Machine-learning estimates, not calculations

{"formula": "SiC", "case": "Cd on the C site paired with a C vacancy, q = -4, 3C", "xc": "ML-r2SCAN", "long-range migration barrier [eV]": 4.87}